These calculated values have been blurred a little, so none is exact

| crystal | space group | system | functional | remark | result |
|---|---|---|---|---|---|
| BN | F-43m | single Si atom replacing B in the first coordination shell of one S atom in place of a host N atom | approximate HSE06 | - | binding energy (positive if they attract) (Fermi level at mid-gap) -2.14 eV |
| ZB GaAs | - | Sn substituting for Ga directly beside Si at a site normally held by Ga | approximate HSE06 | - | binding energy (positive if they attract) (Si_Ga(+1) + Sn_Ga(+1) → Si_Ga–Sn_Ga(+2)) -0.39 eV |
| C | Fd-3m | one Si atom in place of a host C atom next to Al on the C sublattice | approximate HSE06 | - | complex binding energy for total charge -1 -2.91 eV |
| alpha-quartz SiO2 | P3221 | Mg on Si's site next to N on O's site | approximate HSE06 | Mg_Si–N_O can rearrange into a lower defect | binding energy (positive if they attract) (Mg_Si(-1) + N_O(0) → Mg_Si–N_O(-1)) 1.74 eV |